Machine-learning estimates, not calculations

ML-estimated r²SCAN+rVV10 run on Zr2Se(100) (Pnnm) grown on SrWO4(112) (I41/a) (remark: this method failed a lab check: work of separation) finished: W_sep = 0.89 J m⁻²
ML-estimated r²SCAN+rVV10 run on Sc(0001) on SiC(11−20) (4H structure) (remark: this method failed its lab check) finished: W_sep = 4.16 J m⁻²
ML-estimated r²SCAN+rVV10 run on TiB2(10-12) (P6/mmm) grown on TiC(100) (Fm-3m) finished: W_sep = 4.2 J m⁻²
ML-estimated r²SCAN+rVV10 run on CoGa(111) (Pm-3m) grown on CaAgAs(0001) (P-62m) (remark: this method failed a lab check: work of separation) finished: W_sep = 1.88 J m⁻²
ML-estimated r²SCAN+rVV10 run on Y(0001) coating on scheelite-structured BaWO4(101) (remark: this method failed a lab check: a work of adhesion's change between two substrates) finished: W_sep = 0.99 J m⁻²
ML-estimated r²SCAN+rVV10 run on P-3m1 Sc2C(10-10) on I-42d CuInSe2(101) (remark: this method failed a lab check: work of separation) finished: W_sep = 2.24 J m⁻²
ML-estimated r²SCAN+rVV10 run on ScPt3(100) (Pm-3m) grown on HfO2(100) (P42/nmc) (remark: this method failed a lab check: work of separation) finished: W_sep = 1.81 J m⁻²
ML-estimated r²SCAN+rVV10 run on Pm-3m TaIr3(100) on P63/mmc Ta2GaC(0001) finished: W_sep = 6.81 J m⁻²